ML estimates for known or invented materials

When a (0 0 1) slab of dibarium silicide (Ba2Si) (space group Pnma, No. 62) is calculated with ML-RPBE, the E_ads(O) from RPBE is -1.6 eV. We ran ML-r²SCAN on a Sr2RhN(0 0 1) slab (space group P42/n, No. 86) and found that its DFT-r2SCAN adsorption energy of atomic hydrogen is -0.6 eV. We ran ML-r²SCAN on a Te3Se4(1 0 0) slab (space group I-43d, No. 220) and found that its DFT-r2SCAN adsorption energy of atomic hydrogen is 0.2 eV. When a ThAg2P2(0001) slab (space group P-3m1, No. 164) is calculated with ML-r²SCAN, the DFT-r2SCAN adsorption energy of atomic hydrogen is 0.7 eV.